Rough figures, taken from calculations and perturbed at random

- Hf0.5Zr0.5O2 in hafnia's polar orthorhombic form, with Hf and Zr in alternate (001) planes, C on O's site next to C on O's site: approximate HSE06 (remark: a level of C_O–C_O may be missing) equilibrium binding energy at the conduction band's bottom -0.64 eV
- polar orthorhombic HfO2, N_O-Si_Hf complex: approximate HSE06 (remark: some electrons of N_O–Si_Hf(-3) may be the host's own; N_O–Si_Hf(-6) may not be converged; some electrons of N_O–Si_Hf(-6) may be the host's own) ε(-3/-6) − E_V 5.16 eV
- bixbyite In2O3, Zr on the In site beside N substituting for O: approximate HSE06 binding energy (positive if they attract) (between neutral defects) 1.7 eV
- 3C-SiC, -1 state of N_Si bound to a nearest-neighbour Si vacancy, unpaired electrons: 2: approximate r2SCAN hopping barrier for long-range diffusion (in all three dimensions) 5.97 eV